## AlTmGe (space group Cmcm, No. 63)
ML-r2SCAN meta-GGA results
shear modulus: 63 GPa

## CoK₃H₆ (space group Pnma, No. 62)
ML-r2SCAN meta-GGA results
B0: 23 GPa

## cadmium diarsenide (3 1 0) surface (space group Pna2₁, No. 33)
ML-r2SCAN meta-GGA results
valence band maximum below the vacuum level: 4.8 eV

## Y₂MoO₇ (space group P2₁/c, No. 14)
ML-r²SCAN+rVV10 results
hole effective mass mh*: 10 m0

## Ag₁₀Zn₁₀Ba₁₅As₁₂P₈ (space group P3m1, No. 156)
ML-r2SCAN meta-GGA results
B0: 54 GPa

## W(110)/SrSnO₃(001) (orthorhombic perovskite type) interface
ML-r²SCAN+rVV10 results
remark: this method failed a lab check
W_sep: 3.2 J/m2

## Pd(111)/NaF(110) (rock salt type) interface
ML-r²SCAN+rVV10 results
remark: this method failed a lab check
W_sep: 0.7 J/m2

## crystalline W₃MoN₄ on an a-HfO₂ substrate, interfacial oxygen 4.5 nm⁻²
ML-r2SCAN meta-GGA results
remark: a learned potential made the glass
unrelaxed interfacial separation energy per unit area: 4.1 J/m2

## Mg2PdO4 (space group Cmmm)
ML-HSE06 hybrid DFT results
estimated band gap: 3.4 eV

## Ga₂MgSiO₆ (space group P2₁/c, No. 14)
ML-r²SCAN+rVV10, quasi-harmonic to first order results
average linear CTE at 300 K (r2SCAN): 7 10⁻⁶/K

## junction between SrGeO₃ and LaScO₃ on a (001) KTaO₃ substrate
an ML model of a dielectric-dependent hybrid+SOC results
remark: this method failed a lab check
valence band offset (SrGeO₃ relative to LaScO₃): 0.0 eV

## NiPtO3 (space group R3c), at 300 K
ML-r2SCAN meta-GGA results
κ_lat without phonon-isotope scattering: 41 W/m·K

## In₃BaCsF₁₂ (space group C2/c, No. 15)
ML-r²SCAN+U results
hole effective mass mh*: 18 m0

## Co6NiCuB4 (space group Pm), Cu and Co on each other's sites, charge: 0
ML-r2SCAN meta-GGA results
energy cost of swapping two nearby atoms: -0.1 eV

## amorphous Si53B25Al14Li8 oxide
ML-r²SCAN+rVV10 results
remark: a learned potential made the glass
elastic modulus: 57 GPa

## Pt(001)/TiO₂(110) (rutile structure) interface
ML-r²SCAN+rVV10 with HSE06 band edges results
Schottky barrier height for electrons: 0.7 eV

## glassy As₃₃Te₄₈Se₁₉
an ML model of a learned potential results
ρ: 5.1 g/cm3

## PtRh₂W (1 1 0) surface (space group Ama2, No. 40)
ML-r2SCAN meta-GGA results
specific surface energy: 2.5 J/m2

## a-SiO₂/a-HfO₂ heterostructure with a ternary oxide interlayer of 75 cation% Mo and 25 cation% Ga
ML-r2SCAN meta-GGA results
remark: a learned potential made the glass; this method failed a lab check; the HfO2 is largely crystalline
ΔVt: -0.11 V

## BaZnGe (space group Pnma)
ML-r2SCAN meta-GGA results
B0: 41 GPa

## CaK₂SiO₄ (0 0 1) surface (space group I4̄2m, No. 121)
ML-r2SCAN meta-GGA results
valence band maximum below the vacuum level: 3.4 eV

## monoclinic MoO₂(101̄) contact to tetragonal BaWO₄(101)
ML-r²SCAN+rVV10 with HSE06 band edges results
remark: this method failed a lab check
Schottky barrier height for electrons: 3.7 eV

## K2LiAlH6 (space group R-3m), Ba on K's site
ML-r²SCAN with HSE06 band edges results
remark: further charges may be stable
(+1/0) thermodynamic transition level above the valence band edge: 3.6 eV

## ordered CaSe₀.₅S₀.₅ (space group P1̄, No. 2), hydrogen interstitial
ML-HSE06 hybrid DFT results
remark: further charges may be stable
(+1/0) thermodynamic transition level above the valence band edge: 1.9 eV

## rhombohedral YOF(0001)/tetragonal Sr₃Ti₂O₇(001) heterojunction
ML-r²SCAN+rVV10 with HSE06 band edges results
valence band offset (YOF relative to Sr₃Ti₂O₇): -2.3 eV

## PtSe₂Br₂ (space group C2/m, No. 12)
ML-HSE06 hybrid DFT results
estimated band gap: 1.0 eV

## CaZnSi2O6 (space group C2/c), Ca on Zn's site
ML-r²SCAN with HSE06 band edges results
remark: further charges may be stable
(+1/0) thermodynamic transition level above the valence band edge: 0.8 eV

## amorphous Sn0.9Hf0.1O2 on Ge
ML-r²SCAN with hybrid band edges results
remark: a learned potential made the glass; this method failed a lab check
conduction band offset (Sn₀.₉Hf₀.₁O₂ relative to Ge): -0.5 eV

## TiNbMn2 (space group Fm-3m), neutral Mn vacancy, Mn-rich
ML-r2SCAN meta-GGA results
E_form: 1.9 eV

## HgCu₂SiTe₂S₂ (space group C2, No. 5), sodium-for-mercury substitution
ML-r²SCAN with HSE06 band edges results
remark: further charges may be stable
(0/-1) thermodynamic transition level above the valence band edge: 0.0 eV

## Ta₂Ti₄C₅F (0 0 1) surface (space group C2/m, No. 12)
ML-r2SCAN meta-GGA results
specific surface energy: 0.7 J/m2

## ordered NiTe₀.₅Se₀.₅ (space group R3̄m, No. 166)
ML-PBEsol+SOC results
ρ(300 K): 27 uOhm cm